ML-r²SCAN predicts that AgAlGe3O8 in P-1 has a vibrational free energy F_vib at T = 200 K of 63.1 meV/atom.
ML-r²SCAN predicts that ZnCd3Cu2Hg2S8 in I4/mmm has a vibrational free energy F_vib at T = 200 K of 0.8 meV/atom.
ML-r²SCAN gives trigonal Bi1 O6 P1 Pd1 in P312 a vibrational free energy F_vib at T = 200 K of 67.7 meV/atom.
ML-r²SCAN+rVV10 gives Sr8Zn3NiSb8 in I4mm a vibrational free energy F_vib at T = 200 K of -16.3 meV/atom.
ML-r²SCAN predicts that monoclinic Ag2 O3 Te1 in P21/c has a vibrational free energy F_vib at T = 200 K of 14.7 meV/atom.
ML-r²SCAN+rVV10 predicts that monoclinic Cu2 Ge1 Hg1 Se3 Te1 in Cm has a vibrational free energy F_vib at T = 200 K of -9.6 meV/atom.
ML-r²SCAN predicts that monoclinic Mg5 S6 Sr1 in C2/m has a vibrational free energy F_vib at T = 200 K of 22.5 meV/atom.
ML-r²SCAN predicts that orthorhombic La2 Rh3 Si5 in Ibam has a vibrational free energy F_vib at T = 200 K of 19.9 meV/atom.
ML-r²SCAN predicts that rhombohedral Ba1 Eu2 O8 V2 in R-3m has a vibrational free energy F_vib at T = 200 K of 43.5 meV/atom.
ML-r²SCAN+U gives Ca5VO6 in C2/m a vibrational free energy F_vib at T = 200 K of 48.2 meV/atom.
ML-r²SCAN+rVV10 gives CuZn2Te3 in Cc a vibrational free energy F_vib at T = 200 K of -10.6 meV/atom.
ML-r²SCAN gives RbYS2 in P21 a vibrational free energy F_vib at T = 200 K of 5.1 meV/atom.
ML-r²SCAN predicts that monoclinic Cs2 O18 P6 Th1 in P21/c has a vibrational free energy F_vib at T = 200 K of 78.4 meV/atom.
ML-r²SCAN gives monoclinic B4 Er2 O18 Pd1 Ru2 Ta2 in P21/c a vibrational free energy F_vib at T = 200 K of 80.5 meV/atom.
ML-r²SCAN gives KY3S5 in C2/m a vibrational free energy F_vib at T = 200 K of 13.2 meV/atom.
ML-r²SCAN gives monoclinic Al1 I3 in C2/m a vibrational free energy F_vib at T = 200 K of -19.3 meV/atom.
ML-r²SCAN+rVV10 gives hexagonal Be1 Ca3 Te4 in P63/mmc a vibrational free energy F_vib at T = 200 K of -1.6 meV/atom.
ML-r²SCAN predicts that hexagonal Mn3 Sn1 in P63/mmc has a vibrational free energy F_vib at T = 200 K of 4.7 meV/atom.
ML-r²SCAN gives IrIn in C2/m a vibrational free energy F_vib at T = 200 K of -7.9 meV/atom.
ML-r²SCAN+rVV10 predicts that rhombohedral Sc(HCO2)3 in R-3c has a vibrational free energy F_vib at T = 200 K of 145.4 meV/atom.
ML-r²SCAN gives cubic As3 La1 Sr3 in P213 a vibrational free energy F_vib at T = 200 K of -10.6 meV/atom.
ML-r²SCAN predicts that SrMg in Pm-3m has a vibrational free energy F_vib at T = 200 K of -16.5 meV/atom.
ML-r²SCAN gives tetragonal Cd1 H4 K2 in I4/mmm a vibrational free energy F_vib at T = 200 K of 77.2 meV/atom.
ML-r²SCAN gives triclinic C17H16N4S in P-1 a vibrational free energy F_vib at T = 200 K of 201.0 meV/atom.